Neural-network predictions for known or invented materials (not calculations)

Calculations on the Ca3Pt8Hg(20-25) surface (R3m) with ML-r2SCAN+rVV10 yield a surface formation energy of 1.68 J/m². Calculations on Ca2SiO4 (dicalcium silicate) (P-42m) with ML-HSE06 yield an estimated bandgap energy of 5.29 eV. With ML-HSE06 + spin-orbit coupling, we obtain for the AlAs0.1875P0.8125–GaAs0.25P0.75 heterointerface, (001) orientation, at the in-plane lattice constant of Al0.375Ga0.625P (remark: this method failed a lab check) a CBM of GaAs0.25P0.75 relative to AlAs0.1875P0.8125 of 0.60 eV. With an ML model of a learned potential, we obtain for Ga21Si21S58 glass (at.%) a mass density (ρ) of 2.48 g/cm^3. Calculations on an amorphous SiO2/HfO2 stack with an oxide layer whose cations are 75% tantalum and 25% indium with ML-r2SCAN (remark: a learned potential made the glass; this method failed a lab check; the HfO2 is largely crystalline) yield a Vt shift of -0.159 V. With ML-r2SCAN, we obtain for RbTlP2Pb2O8 (P21/c) (remark: without LO-TO splitting) a top zone-centre optical mode of 1104 cm⁻¹. With ML-r2SCAN, we obtain for Mn15Cu2Si3Ge10 (P6/mmm) a formation enthalpy of -0.16 eV atom⁻¹. Calculations on EuTa2S6 (P-3) with ML-HSE06 yield an ε∞ of 8.9. Calculations on the AlAs0.0625Sb0.9375–In0.5Ga0.5As0.6875Sb0.3125 heterointerface, (001) orientation, at the in-plane lattice constant of InP with ML-HSE06 + spin-orbit coupling (remark: this method failed a lab check) yield a VBM of AlAs0.0625Sb0.9375 relative to In0.5Ga0.5As0.6875Sb0.3125 of -0.01 eV. Calculations on the (001) surface of Sr4ZnO5 (P-1) with ML-r2SCAN yield an ionization potential of 3.81 eV. Calculations on P-6m2 TaN(10-10) on R-3m Sb2Te3(0001) with ML-r2SCAN+rVV10 with HSE06 band edges (remark: this method failed a lab check) yield a φBn of 0.40 eV. With ML-HSE06, we obtain for the (0 1 1) surface plane of ScPO4 (scandium phosphate) (P2/c) (from the bulk band edges) an ionization potential of 8.65 eV. Calculations on the CdCa(NH2)F3(1 0 0) surface (Pmn21) with ML-r2SCAN yield an ionization potential of 5.97 eV. Calculations on the Al0.1875Ga0.8125N–Cd0.0625Zn0.9375O heterointerface, (0001) orientation, at the in-plane lattice constant of Cd0.1875Zn0.8125O with ML-HSE06 + spin-orbit coupling (remark: this method failed a lab check) yield a CBM of Cd0.0625Zn0.9375O relative to Al0.1875Ga0.8125N of -0.63 eV. Calculations on a ruthenium aluminide contact on aluminum arsenide (001) with ML-r2SCAN yield an interface energy of 1.16 J/m². With ML-HSE06, we obtain for Zn4(P2N6)3 (C2/m) an ε∞ of 4.08.